| compound | space group | case | method | remark | result |
|---|---|---|---|---|---|
| ordered Mg0.75Zn0.25Se | P-43m | - | ML-r2SCAN+rVV10 | - | bulk elastic modulus 54 GPa |
| monolayer BiOBr on AuAl2(111) | - | - | ML-r2SCAN+rVV10 | - | unrelaxed work of separation W_sep 0.33 J/m^2 |
| AlAg2BS4 | I-4 | Ni_{Ag} defect, in the growth limit that most favours this defect | ML-r2SCAN with HSE06 band edges | further charges may be stable | defect formation energy E^f for a mid-gap Fermi level 0.79 eV |
| InAs/In0.5Al0.4375Ga0.0625As0.4375Sb0.5625 on InAs(001) | - | - | ML-HSE06 with spin–orbit coupling | this method failed a lab check | CBO (In0.5Al0.4375Ga0.0625As0.4375Sb0.5625 − InAs) 0.86 eV |